# Neural-network predictions for materials that may not exist

Calculations on the Ba$_{0.5}$Sr$_{0.5}$HfO$_3$/CaSnO$_3$ heterojunction on BaHf$_{0.25}$Ti$_{0.75}$O$_3$(001) with an ML model of a dielectric-dependent hybrid + spin-orbit coupling (remark: this method failed a lab check) yield a valence band offset of Ba$_{0.5}$Sr$_{0.5}$HfO$_3$ with respect to CaSnO$_3$ of 0.26 eV. Calculations on face-centered cubic Ag (111) on tetragonal RuIn$_3$ (100) with ML-r²SCAN+rVV10 with HSE06 band edges (remark: this method failed a lab check) yield an electron Schottky barrier of 0.26 eV. With an ML model of a dielectric-dependent hybrid + spin-orbit coupling, we obtain for the SrHf$_{0.75}$Sn$_{0.25}$O$_3$/LaScO$_3$ heterojunction on SrTiO$_3$(001) (remark: this method failed a lab check) a conduction band offset of LaScO$_3$ with respect to SrHf$_{0.75}$Sn$_{0.25}$O$_3$ of 0.08 eV. Calculations on CaMg$_2$ in P6$_3$/mmc, No. 194 with ML-DFT-r2SCAN yield a plasma frequency ω$_p$ of 4.29 eV. Calculations on Ag2CdGeS4 in Pna21 (temperature: 300) with ML-r²SCAN+rVV10 yield an isotope-pure κ$_{ph}$ at T = 300 K, averaged over directions (BTE, r2SCAN) of 0.46 W/m-K. Calculations on hcp Er (10$\bar{1}$0) on rhombohedral ZnPtF$_6$ (12$\bar{3}$2), fit 2 with ML-r²SCAN+rVV10 with HSE06 band edges (remark: this method failed a lab check; 4f levels left out) yield an electron Schottky barrier of 0.94 eV. Calculations on Ca$_{23}$CuSn$_4$O$_{32}$ in Amm2, No. 38 with ML-DFT-r2SCAN yield a G-modulus of 64 GPa. With ML-r²SCAN+rVV10 with HSE06 band edges, we obtain for a S vacancy (V$_\text{S}$) in Hf$_3$Ge$_2$Se$_3$S$_5$ in Ima2, No. 46 (remark: further charges may be stable) a (+1/0) defect level above the top of the valence band of 0.74 eV. Calculations on the (110) face of ScNi$_2$La in Fm$\bar{3}$m, No. 225 with ML-DFT-r2SCAN yield a surface energy σ of 0.89 J/m^2. Calculations on Bi$_2$Ni$_2$S$_5$ in C2/m, No. 12 with ML-HSEsol (remark: without LO-TO splitting) yield a highest phonon wavenumber at q = 0 (without LO–TO splitting) of 331 cm-1. With ML-DFT-HSE06, we obtain for Lu$_2$Hf$_3$ in P2/m, No. 10 an estimated energy gap of 0.00 eV. With ML-HSE06 + spin-orbit coupling, we obtain for the InP/InGaAs (In fraction 0.25) heterojunction on GaAs(001) (remark: this method failed a lab check) a conduction band offset of In$_{0.25}$Ga$_{0.75}$As with respect to InP of -0.09 eV.